Estimated by a model fitted to DFT

formula	space group	system	functional	result
wurtzite gallium nitride	P63mc, #186	F-for-N substitution neighboring a Hf-for-Ga substitution	ML-HSE	complex binding energy for (F_{N}-Hf_{Ga})³⁺ from F_{N}²⁺ + Hf_{Ga}⁺ (positive means attraction) -1.07 eV
4H-silicon carbide	-	C-site vacancy neighboring an interstitial Cu atom	estimated HSE	complex binding energy for neutral defects (positive means attraction) 2.97 eV
ferroelectric orthorhombic hafnium oxide	-	Ta-for-Hf substitution neighboring a W-for-Hf substitution	surrogate HSE	complex binding energy for neutral defects (positive means attraction) 0.24 eV
quartz (silica)	P3221, #154	Mg-for-Si substitution neighboring a native O interstitial	estimated HSE	complex binding energy for (Mg_{Si}-O_{i})²⁻ from Mg_{Si}²⁻ + O_{i}⁰ (positive means attraction) 0.6 eV